Estimated by a model fitted to DFT

With ML-estimated HSE06, we obtain for substitutional W on the Hf site with Ti occupying one Hf site as its nearest neighbour in polar orthorhombic HfO2 a binding energy associated with Ti_Hf(-2) + W_Hf(-4) → Ti_Hf–W_Hf(-6) of -0.86 eV.
With ML-estimated HSE06, we obtain for a vacancy left by a missing Zn atom as a nearest neighbour of interstitial F in B4 ZnO a binding energy (Fermi level at the valence band's top) of 1.78 eV.
With ML-HSE06, we obtain for an oxygen atom occupying a nitrogen site paired with an oxygen atom at an interstitial site in orthorhombic Si2N2O (remark: shallow levels aren't counted) a transition level for -1/-3 relative to the VBM of 6.5 eV.
Calculations on the -3 state of Re on the La site paired with a La vacancy in La2O3 (P-3m1) (hexagonal) with estimated HSE06 yield a migration barrier of 1.95 eV.
With ML-estimated r2SCAN, we obtain for the interstitial Ru atom in the +4 charge state in CdTe (zinc-blende) a diffusion barrier of 1.29 eV.
With ML-estimated r2SCAN, we obtain for Si migration by the vacancy mechanism in AlN (P63mc) (wurtzite, on N's site, paired with a vacancy of N, charge +2) a rate-limiting migration barrier of 4 eV.
With ML-estimated HSE06, we obtain for the Al_Ge-Te_Ge complex in diamond-cubic Ge (Fd-3m) a binding energy, neutral complex from neutral partners of 1.59 eV.
With ML-estimated HSE06, we obtain for an interstitial Cu atom with one O atom in an interstitial position as its nearest neighbour in α-Al2O3 a binding energy evaluated at mid-gap of 0.97 eV.
With ML-predicted HSE06, we obtain for a single Lu atom replacing Mg immediately neighbouring Se on the O sublattice in B1 MgO (remark: shallow levels aren't counted) a ε(0/-1) measured down from the conduction band edge of 0.21 eV.
Calculations on a single Mn interstitial and P substituting for N side by side in cubic BN with ML-estimated HSE06 yield a binding energy (positive if they attract) (P_N(0) + Mn_i(+3) → P_N–Mn_i(+3)) of 0.72 eV.
With ML-r2SCAN, we obtain for migration of interstitial manganese in Y2O3 (Ia-3) (bixbyite, charge +1) a migration energy of 0.79 eV.
With surrogate HSE06, we obtain for the Ca_Ge-W_Ge complex in quartz-type GeO2 a binding energy associated with Ca_Ge(-1) + W_Ge(+2) → Ca_Ge–W_Ge(+1) of 2.23 eV.
Calculations on Cr(i)(0) in β-Ga2O3 with ML-r2SCAN yield a migration barrier of 0.34 eV.
With ML-HSE06, we obtain for the Cl-on-F substitution as a nearest neighbour of W occupying one Ca site in CaF2 (Fm-3m) (remark: shallow levels aren't counted) a ε(+2/+1) measured down from the conduction band edge of 4.15 eV.
With ML-HSE06, we obtain for substitutional O on the C site and interstitial Co on neighbouring sites in C (Fd-3m) a binding energy with pair and constituents neutral of 3.8 eV.
Calculations on a vacancy on the Zr sublattice as a nearest neighbour of the Te-on-O substitution in monoclinic ZrO2 (P21/c) with ML-predicted HSE06 (remark: shallow levels aren't counted) yield a position of the 0/-2 level above the VBM of 2.49 eV.